Task: estimate the ML-r²SCAN result for TlSbO2 (Pbcm).
Answer: hole mass 1.51 m_e

Q: What does ML-r²SCAN give for VNa7F12 (Pnna)?
A: The hole mass is 23.1 m_e.

Task: estimate the ML-r²SCAN result for BiCdThO6 (P-31c).
Answer: hole mass 3.3 m_e

Q: What does ML-r2SCAN+rVV10 give for Cu3Li2Te10I2Cl3 (P-1)?
A: The hole mass is 1.34 m_e.

Task: estimate the ML-r²SCAN result for GaKSiO4 (Pca21).
Answer: hole mass 8.2 m_e

Q: What does ML-r2SCAN+rVV10 give for InCN2 (Pnma)?
A: The hole mass is 1.09 m_e.

Task: estimate the ML-r2SCAN+rVV10 result for Tl4Si2Ge6S3 (R-3m).
Answer: hole mass 0.298 m_e

Q: What does ML-r²SCAN give for Bi3Sn2Nb5Sc10O40 (P-3)?
A: The hole mass is 5.9 m_e.

Q: What does ML-r2SCAN+rVV10 give for FrTmSiS4 (P212121)?
A: The hole mass is 1.98 m_e.

Task: estimate the ML-r²SCAN result for CaSO4·H2O (P21/c).
Answer: hole mass 11.8 m_e

Task: estimate the ML-r²SCAN result for HfCrBaO6 (Pc).
Answer: hole mass 4.3 m_e

Task: estimate the ML-r2SCAN+rVV10 result for N9H18B10 (P-1).
Answer: hole mass 10.4 m_e